Estimates, from a fitted model

Columns: ML-estimated compression modulus [GPa]; ML-estimated coefficient of thermal expansion [10⁻⁶/K]; ML-estimated Debye θ [K]; ML-estimated shear modulus [GPa]
OsSe₄ (osmium selenide) = 31, 14, 179, 19.1
C0.96B0.04 = 270, 3.5, 1501, 250
Ba3Cr2WS9 = 45, 15, 252, 24.7
Cu₃Ta(SeO₃)₂O₂Cl = 45, 11, 287, 28.8
Rb₂SrZr₉Ge₅O₃₀ = 120, 4.9, 470, 56
CeSi₂Ti = 100, 11, 396, 64
SrCo₂Sb₂ (strontium cobalt antimonide) = 53, 16, 222, 29.4
Tm₄Ta₂Cr₂S₁₇ (thulium tantalum chromium sulfide) = 72, 11, 281, 35.8